Surrogate-model predictions

According to ML-predicted r²SCAN+rVV10, Ir (001) on top of anti-rutile-structured Ti2N (111) (remark: this method has passed no lab check, and failed one on pairs that react) has an ideal work of separation of 4.72 J/m^2.
At the ML-predicted r²SCAN+rVV10 level, Pm-3m ScRh3(100) on I41/amd YSi2(001) shows an ideal work of separation of 6.27 J/m^2.
According to ML-predicted r²SCAN+rVV10, CoPt (101) grown on Na2S (111) (remark: this method failed a lab check: work of separation) has an ideal work of separation of 0.58 J/m^2.
According to ML-predicted r²SCAN+rVV10, Pm-3m CuAu3(110) on I4/mmm In(110) has an ideal work of separation of 2.28 J/m^2.
At the ML-predicted r²SCAN+rVV10 level, tetragonal MoO2 (001) grown on HoTe (100) shows an ideal work of separation of 1.73 J/m^2.
At the ML-predicted r²SCAN+rVV10 level, Pd(001) on TiSi-ended Ti5Si3(0001) (Mn5Si3 structure) (remark: this method has passed no lab check, and failed one on pairs that react) shows an ideal work of separation of 4.39 J/m^2.
At the ML-predicted r²SCAN+rVV10 level, Pm-3m MgAu(111) on Fd-3m Ge(111) (remark: this method failed a lab check: work of separation) shows an ideal work of separation of 1.73 J/m^2.
At the ML-predicted r²SCAN+rVV10 level, AgAuF4 (110) grown on La2Hf2O7 (110) shows an ideal work of separation of 0.85 J/m^2.